Estimates for ideal, clean interfaces

Within estimated r2SCAN+rVV10, C49 ZrSi2(001) covered by rhombohedral LaCuO3(11-20) is found to have a W_sep of 3.7 J m-2. hexagonal Pt2Si3(0001) covered by body-centered tetragonal In(110) was studied in estimated r2SCAN+rVV10, where its W_sep equals 1.99 J m-2. Within estimated r2SCAN+rVV10, cubic ZnS(100) covered by cubic LaRh2(100) (remark: this method failed a lab check: work of separation) is found to have a W_sep of 2.49 J m-2. Within estimated r2SCAN+rVV10, the interface between RuAl(110) and pseudobrookite-type Ta3N5(110) (remark: this method failed its lab check) is found to have a W_sep of 2.32 J m-2. Within estimated r2SCAN+rVV10, hexagonal MgB2(0001) covered by orthorhombic Mo2C(010) is found to have a W_sep of 5.29 J m-2. antifluorite Rh2P(111) covered by tetragonal Nb4O5(201) was studied in estimated r2SCAN+rVV10, where its W_sep equals 2.02 J m-2. CuPd(110) on YAlO3(100) (orthorhombic perovskite structure) was studied in estimated r2SCAN+rVV10 (remark: this method failed a lab check: a work of adhesion's change between two substrates), where its W_sep equals 1.33 J m-2. hexagonal Nb3S4(10-10) covered by cubic NiAl(110) was studied in estimated r2SCAN+rVV10, where its W_sep equals 1.54 J m-2.